formula	symmetry	functional	m* of holes parallel to the (001) plane [m0]
Au2ThBr4Cl2	P42/mnm	ML-r2SCAN+rVV10	1.0
LuYO2F2	R3m	ML-DFT (r2SCAN)	2.3
CsLu(SO4)2	P-3	ML-DFT (r2SCAN)	12
CsLiH2	I-42d	ML-DFT (r2SCAN)	2.1
KNaTl2Cu4F16	I422	ML-DFT (r2SCAN)	21
Sm2O2(O2)	P31m	ML-DFT (r2SCAN)	2.9
Fr3KTl2H6	P-3m1	ML-r2SCAN+rVV10	0.8
BaMgAsI	R3m	ML-r2SCAN+rVV10	1.1
PbBiO2I (lead bismuth oxyiodide)	I4mm	ML-DFT (r2SCAN)	0.6
Fr4RbK3H8	R-3m	ML-r2SCAN+rVV10	0.9
ZnFeS2	I-42d	ML-DFT (r2SCAN)	5
BaPtRhO6	P312	ML-DFT (r2SCAN)	2.4
CeHNSe	R3m	ML-r2SCAN+rVV10	1.3
RbAsSe2	R-3m	ML-r2SCAN+rVV10	1.1
Ag7PbBi2B15O30	R32	ML-DFT (r2SCAN)	5
ZnMn(SO4)2	P-3m1	ML-r2SCAN+U	2.9
Mn3MoO6	R-3	ML-r2SCAN+U	3
Ca2SSe	P4/nmm	ML-DFT (r2SCAN)	0.7
ThAgAsO	P4/nmm	ML-DFT (r2SCAN)	0.19
Cs2GeF6 (cesium hexafluorogermanate)	P-3m1	ML-DFT (r2SCAN)	22
Sr3Ga2GeO8	P-3m1	ML-DFT (r2SCAN)	4
Rb3ZnCl5	I4/mcm	ML-r2SCAN+rVV10	4
MnScInBr6	P312	ML-r2SCAN+rVV10	1.0
Hf2Pd2AlBi	I-42d	ML-DFT (r2SCAN)	0.9